non-crystalline WO<sub>3</sub>-In<sub>2</sub>O<sub>3</sub> (molar ratio 90.7:9.3) was studied in ML-r2SCAN+rVV10 (remark: a learned potential made the glass), where its elastic modulus equals 40.0 GPa.
amorphous Zr78Hf12Si10 oxide was studied in ML-r2SCAN+rVV10 (remark: a learned potential made the glass), where its elastic modulus equals 134 GPa.
Within ML-r2SCAN+rVV10, non-crystalline SnO<sub>2</sub>–Ga<sub>2</sub>O<sub>3</sub>–ZnO (80.2 mol% SnO<sub>2</sub>, 13 mol% Ga<sub>2</sub>O<sub>3</sub>, 6.8 mol% ZnO) (remark: a learned potential made the glass) is found to have an elastic modulus of 129 GPa.
Within ML-r2SCAN+rVV10, amorphous Ta47N53 at 2.550 g/cm³ (remark: a learned potential made the glass) is found to have an elastic modulus of 257 GPa.
amorphous Zn63B31Zr6 oxynitride with 56% N was studied in ML-r2SCAN+rVV10 (remark: a learned potential made the glass), where its elastic modulus equals 99 GPa.
non-crystalline Ca<sub>16</sub>Si<sub>84</sub> (at.%) was studied in ML-DFT-r2SCAN (remark: a learned potential made the glass; the modulus is about 15% above a fully relaxed glass's), where its elastic modulus equals 76 GPa.
non-crystalline B<sub>2</sub>O<sub>3</sub>–HfO<sub>2</sub> (55 mol% B<sub>2</sub>O<sub>3</sub>, 45 mol% HfO<sub>2</sub>) was studied in ML-r2SCAN+rVV10 (remark: a learned potential made the glass), where its elastic modulus equals 65 GPa.
Within ML-r2SCAN+rVV10, non-crystalline GeO<sub>2</sub>–Al<sub>2</sub>O<sub>3</sub>–B<sub>2</sub>O<sub>3</sub> (88.9 mol% GeO<sub>2</sub>, 6.1 mol% Al<sub>2</sub>O<sub>3</sub>, 5 mol% B<sub>2</sub>O<sub>3</sub>) (remark: a learned potential made the glass) is found to have an elastic modulus of 45.8 GPa.
non-crystalline Y<sub>2</sub>O<sub>3</sub>–SiO<sub>2</sub> (80.2 mol% Y<sub>2</sub>O<sub>3</sub>, 19.8 mol% SiO<sub>2</sub>) was studied in ML-r2SCAN+rVV10 (remark: a learned potential made the glass), where its elastic modulus equals 110 GPa.
non-crystalline Mg<sub>36</sub>Ni<sub>20</sub>B<sub>44</sub> (at.%) was studied in ML-DFT-r2SCAN (remark: a learned potential made the glass; the modulus is about 15% above a fully relaxed glass's), where its elastic modulus equals 110 GPa.
Within ML-r2SCAN+rVV10, non-crystalline GeO<sub>2</sub>–La<sub>2</sub>O<sub>3</sub>–Al<sub>2</sub>O<sub>3</sub> (94.7 mol% GeO<sub>2</sub>, 3.2 mol% La<sub>2</sub>O<sub>3</sub>, 2.1 mol% Al<sub>2</sub>O<sub>3</sub>) (remark: a learned potential made the glass) is found to have an elastic modulus of 50.1 GPa.
Within ML-r2SCAN+rVV10, non-crystalline C<sub>0.75</sub>H<sub>0.25</sub> (2.788 g/cc) (remark: a learned potential made the glass) is found to have an elastic modulus of 557 GPa.
non-crystalline In<sub>2</sub>O<sub>3</sub>–MgO–SrO (37.9 mol% In<sub>2</sub>O<sub>3</sub>, 46.9 mol% MgO, 15.2 mol% SrO) was studied in ML-r2SCAN+rVV10 (remark: a learned potential made the glass), where its elastic modulus equals 103 GPa.
non-crystalline Sn<sub>5</sub>P<sub>4</sub>S<sub>91</sub> (at.%) was studied in ML-r2SCAN+rVV10 (remark: a learned potential made the glass), where its elastic modulus equals 11.0 GPa.
non-crystalline Ti<sub>68</sub>Si<sub>28</sub>N<sub>4</sub> (at.%, 2.212 g/cc) was studied in ML-r2SCAN+rVV10 (remark: a learned potential made the glass), where its elastic modulus equals 152 GPa.
Within ML-r2SCAN+rVV10, non-crystalline Nb<sub>2</sub>O<sub>5</sub>–La<sub>2</sub>O<sub>3</sub> (85 mol% Nb<sub>2</sub>O<sub>5</sub>, 15 mol% La<sub>2</sub>O<sub>3</sub>) (remark: a learned potential made the glass) is found to have an elastic modulus of 68 GPa.
amorphous Y61Hf17Ta13Si9 oxide was studied in ML-r2SCAN+rVV10 (remark: a learned potential made the glass), where its elastic modulus equals 115 GPa.
Within ML-r2SCAN+rVV10, amorphous Se61W22Al10In7 oxide (remark: a learned potential made the glass) is found to have an elastic modulus of 39.7 GPa.
a-Fe<sub>53</sub>Co<sub>12</sub>B<sub>29</sub>C<sub>6</sub> (at.%) was studied in ML-DFT-r2SCAN (remark: a learned potential made the glass; the modulus is about 15% above a fully relaxed glass's), where its elastic modulus equals 209 GPa.
non-crystalline B<sub>2</sub>O<sub>3</sub>–SiO<sub>2</sub>–Li<sub>2</sub>O (60.8 mol% B<sub>2</sub>O<sub>3</sub>, 33.3 mol% SiO<sub>2</sub>, 5.8 mol% Li<sub>2</sub>O) was studied in ML-r2SCAN+rVV10 (remark: a learned potential made the glass), where its elastic modulus equals 34.5 GPa.
Within ML-r2SCAN+rVV10, non-crystalline La<sub>42</sub>Zr<sub>8</sub>Sb<sub>19</sub>Se<sub>31</sub> (at.%) (remark: a learned potential made the glass) is found to have an elastic modulus of 49.9 GPa.
non-crystalline Si<sub>0.67</sub>B<sub>0.21</sub>Zr<sub>0.12</sub>O<sub>0.53</sub>N<sub>0.91</sub> was studied in ML-r2SCAN+rVV10 (remark: a learned potential made the glass), where its elastic modulus equals 155 GPa.
Within ML-r2SCAN+rVV10, non-crystalline Hf<sub>0.65</sub>Ge<sub>0.35</sub>O<sub>1.11</sub>N<sub>0.6</sub> (remark: a learned potential made the glass) is found to have an elastic modulus of 137 GPa.
non-crystalline ZnO–B<sub>2</sub>O<sub>3</sub>–SnO<sub>2</sub> (75.4 mol% ZnO, 9.3 mol% B<sub>2</sub>O<sub>3</sub>, 15.3 mol% SnO<sub>2</sub>) was studied in ML-r2SCAN+rVV10 (remark: a learned potential made the glass), where its elastic modulus equals 94 GPa.
amorphous Hf55Ba26Bi19 oxide was studied in ML-r2SCAN+rVV10 (remark: a learned potential made the glass), where its elastic modulus equals 74 GPa.
amorphous Si41Ta27B20Y12 oxide was studied in ML-r2SCAN+rVV10 (remark: a learned potential made the glass), where its elastic modulus equals 66 GPa.
Within ML-DFT-r2SCAN, amorphous Ti72Al28 (remark: a learned potential made the glass; the modulus is about 15% above a fully relaxed glass's) is found to have an elastic modulus of 112 GPa.
non-crystalline Al<sub>2</sub>O<sub>3</sub>–ZrO<sub>2</sub>–SiO<sub>2</sub> (60 mol% Al<sub>2</sub>O<sub>3</sub>, 22.4 mol% ZrO<sub>2</sub>, 17.6 mol% SiO<sub>2</sub>) was studied in ML-r2SCAN+rVV10 (remark: a learned potential made the glass), where its elastic modulus equals 143 GPa.
Within ML-DFT-r2SCAN, a-La<sub>82</sub>W<sub>18</sub> (at.%) (remark: a learned potential made the glass; the modulus is about 15% above a fully relaxed glass's) is found to have an elastic modulus of 31.4 GPa.
amorphous S67Zr26Ti7 oxide was studied in ML-r2SCAN+rVV10 (remark: a learned potential made the glass), where its elastic modulus equals 56 GPa.
amorphous In70W22Si8 oxide was studied in ML-r2SCAN+rVV10 (remark: a learned potential made the glass), where its elastic modulus equals 85 GPa.
non-crystalline SrO–SiO<sub>2</sub>–ZnO (49 mol% SrO, 38 mol% SiO<sub>2</sub>, 13 mol% ZnO) was studied in ML-r2SCAN+rVV10 (remark: a learned potential made the glass), where its elastic modulus equals 64 GPa.